A fitted model's guesses for materials that may not exist (not first-principles results)

| crystal | method | remark | effective work function [eV] |
|---|---|---|---|
| film of crystalline WN on amorphous HfSiO₄ | ML-r2SCAN meta-GGA | a learned potential made the glass; this method failed a lab check | 4.51 |
| film of crystalline Zr₃NbC₄ on amorphous Al₂O₃ | ML-r2SCAN meta-GGA | a learned potential made the glass; this method failed a lab check | 4.09 |
| Ti3Zr on amorphous HfSiO4 | ML-r2SCAN meta-GGA | a learned potential made the glass; this method failed a lab check | 3.94 |
| film of HfFe on amorphous Al₂O₃ | ML-r2SCAN meta-GGA | a learned potential made the glass; this method failed a lab check | 3.67 |
| HfFe on amorphous HfO2 | ML-r2SCAN meta-GGA | a learned potential made the glass; this method failed a lab check | 3.62 |
| film of Ba₃Rh on amorphous ZrO₂ | ML-r2SCAN meta-GGA | a learned potential made the glass; this method failed a lab check | 3.53 |
| film of HfMg on amorphous Al₂O₃, with 7 O/nm² at the interface | ML-r2SCAN meta-GGA | a learned potential made the glass; this method failed a lab check | 3.27 |
| film of ScFe on amorphous HfO₂ | ML-r2SCAN meta-GGA | a learned potential made the glass; this method failed a lab check | 3.33 |
| crystalline RuV on amorphous Al2O3 | ML-r2SCAN meta-GGA | a learned potential made the glass; this method failed a lab check | 4.37 |
| film of Mo₃W on amorphous Al₂O₃ | ML-r2SCAN meta-GGA | a learned potential made the glass; this method failed a lab check | 3.97 |
| film of Zn on amorphous HfO₂ | ML-r2SCAN meta-GGA | a learned potential made the glass; this method failed a lab check | 3.85 |
| film of Ir₃In on amorphous HfO₂, with 2 O/nm² at the interface | ML-r2SCAN meta-GGA | a learned potential made the glass; this method failed a lab check | 4.86 |
| film of Mg₃La on amorphous ZrO₂, with 2 O/nm² at the interface | ML-r2SCAN meta-GGA | a learned potential made the glass; this method failed a lab check | 3.48 |
| film of PtRh on amorphous SiO₂ | ML-r2SCAN meta-GGA | a learned potential made the glass; this method failed a lab check | 4.90 |
| film of C₃Hf on amorphous HfO₂ | ML-r2SCAN meta-GGA | a learned potential made the glass; this method failed a lab check | 4.08 |
| film of Ag₃Ir on amorphous ZrO₂ | ML-r2SCAN meta-GGA | a learned potential made the glass; this method failed a lab check | 4.15 |
| film of crystalline NbAl on amorphous Al₂O₃ | ML-r2SCAN meta-GGA | a learned potential made the glass; this method failed a lab check | 3.92 |
| film of Ca₃Ir on amorphous HfSiO₄ | ML-r2SCAN meta-GGA | a learned potential made the glass; this method failed a lab check | 3.69 |
| film of Re₃Hf on amorphous SiO₂ | ML-r2SCAN meta-GGA | a learned potential made the glass; this method failed a lab check | 3.94 |
| film of crystalline SrOs on amorphous HfO₂ | ML-r2SCAN meta-GGA | a learned potential made the glass; this method failed a lab check | 3.37 |
| Y3Sn on amorphous SiO2 | ML-r2SCAN meta-GGA | a learned potential made the glass; this method failed a lab check | 3.31 |
| film of crystalline MoScC₂ on amorphous ZrO₂ | ML-r2SCAN meta-GGA | a learned potential made the glass; this method failed a lab check | 4.02 |
| film of SnFe on amorphous ZrO₂ | ML-r2SCAN meta-GGA | a learned potential made the glass; this method failed a lab check | 4.39 |
| Co3Mn on amorphous SiO2 | ML-r2SCAN meta-GGA | a learned potential made the glass; this method failed a lab check | 4.21 |
| film of Ag₃Sc on amorphous HfO₂ | ML-r2SCAN meta-GGA | a learned potential made the glass; this method failed a lab check | 3.56 |
| film of OsRu on amorphous ZrO₂ | ML-r2SCAN meta-GGA | a learned potential made the glass; this method failed a lab check | 4.51 |
| film of crystalline Mo₃Rh on amorphous Al₂O₃, with 4.5 O/nm² at the interface | ML-r2SCAN meta-GGA | a learned potential made the glass; this method failed a lab check | 4.72 |
| film of crystalline Mo₃Ru on amorphous SiO₂ | ML-r2SCAN meta-GGA | a learned potential made the glass; this method failed a lab check | 4.27 |
| Mo3Os on amorphous ZrO2 | ML-r2SCAN meta-GGA | a learned potential made the glass; this method failed a lab check | 4.09 |
| crystalline MoTi on amorphous ZrO2 with 2 O/nm² between them | ML-r2SCAN meta-GGA | a learned potential made the glass; this method failed a lab check | 3.69 |
| crystalline Ti3Cd on amorphous Al2O3 with 4.5 O/nm² between them | ML-r2SCAN meta-GGA | a learned potential made the glass; this method failed a lab check | 3.71 |
| film of NSb on amorphous SiO₂ | ML-r2SCAN meta-GGA | a learned potential made the glass; this method failed a lab check | 3.88 |